These calculated values have been blurred a little, so none is exact.

The approximate r2SCAN+rVV10 result for the unrelaxed separation energy per unit area of Cr(110)/WSi2N4 monolayer is about 0.99 J m-2.
For crystalline Nb3Rh on amorphous ZrO2 with 2 O/nm² between them (remark: a learned potential made the glass), the unrelaxed interfacial separation energy per unit area expected from approximate r2SCAN meta-GGA is 3.82 J m-2.
The short answer is that the approximate r2SCAN meta-GGA unrelaxed interfacial separation energy per unit area for crystalline MoTiN2 on a-HfO2, with 4.5 interfacial O atoms per nm² (remark: a learned potential made the glass) is about 4.19 J m-2.
Checked the approximate r2SCAN+rVV10 unrelaxed separation energy per unit area for monolayer MoSSe (S side down) on Ag(100) and got about 1.04 J m-2.
According to approximate r2SCAN meta-GGA, the unrelaxed interfacial separation energy per unit area for crystalline Zr3HfN4 on a-Al2O3, with 4.5 interfacial O atoms per nm² (remark: a learned potential made the glass) equals 4.3 J m-2.
Note on largely disordered NiTa on a-HfO2 (remark: a learned potential made the glass): unrelaxed interfacial separation energy per unit area with approximate r2SCAN meta-GGA is 3.61 J m-2.
For Cd(10-10)/SnS2 monolayer, the unrelaxed separation energy per unit area at the approximate r2SCAN+rVV10 level of theory is 1.10 J m-2.
Property: unrelaxed separation energy per unit area; system: monolayer GeS on CuZn(110); approximate r2SCAN+rVV10 value: about 0.8 J m-2.
At the approximate r2SCAN+rVV10 level, the unrelaxed separation energy per unit area for CuZn(110)/PdSe2 monolayer (remark: the sheet didn't stay whole) is 2.43 J m-2.
